Estimated by a model fitted to DFT

Crystal, Space group, Case, Method, Remark, Result
AlN, -, interstitial Be atom adjacent to Al-site Ba (Be_i–Ba_Al), estimated HSE06 hybrid DFT, -, "pair binding energy ((Ba_Al-Be_i)′ from Ba_Al′ + Be_i×, positive means attraction) 0.49 eV"
GaN, -, N-site P adjacent to Ga-site Nb (P_N–Nb_Ga), surrogate HSE06 hybrid DFT, -, "pair binding energy ((Nb_Ga-P_N)× from Nb_Ga× + P_N×, positive means attraction) 0.34 eV"
hexagonal SiC, P6_3mc, "diffusion of C-site As via C vacancies, 4H, +2 charge state", estimated r2SCAN meta-GGA, -, migration barrier 5.32 eV
monoclinic HfO2, P21/c, Be on Hf's site next to interstitial O, ML-HSE06 hybrid DFT, shallow levels aren't counted, ε(-/2-) − E_v 1.97 eV
cubic Y2O3, -, interstitial Co atom adjacent to Y-site P (Co_i–P_Y), ML-predicted HSE06 hybrid DFT, shallow levels aren't counted, ε(-/2-) − E_v 4.7 eV
Si, -, interstitial H atom adjacent to an interstitial Co atom (H_i–Co_i), ML-estimated HSE06 hybrid DFT, -, "pair binding energy ((Co_i-H_i)× from Co_i• + H_i′, positive means attraction) 1.27 eV"
C, Fd-3m, Ga on C's site next to interstitial K, ML-estimated HSE06 hybrid DFT, -, "pair binding energy ((Ga_C-K_i)× from Ga_C′ + K_i•, positive means attraction) 1.26 eV"
sapphire (Al2O3), -, O-site vacancy adjacent to Al-site Sn (V_O–Sn_Al), estimated HSE06 hybrid DFT, -, "pair binding energy ((Sn_Al-V_O)• from Sn_Al• + V_O×, positive means attraction) 2.04 eV"
cuprite (Cu2O), -, interstitial Be atom adjacent to a Cu-site vacancy (Be_i–V_Cu), ML-estimated HSE06 hybrid DFT, -, "pair binding energy (n-type limit, E_F = E_c, positive means attraction) 1.47 eV"
SiO2, P3221, "Se migration by the interstitial mechanism, α-quartz, charge -2", estimated r2SCAN meta-GGA, -, migration barrier 0.6 eV
Ge, Fd-3m, "Pd migration by the interstitial mechanism, diamond-cubic, charge +2", ML-predicted r2SCAN meta-GGA, -, migration barrier 0.46 eV
tetragonal HfSiO4, I4_1/amd, "interstitial Fe diffusion, zircon-type, +2 charge state", surrogate r2SCAN meta-GGA, -, migration barrier 0.51 eV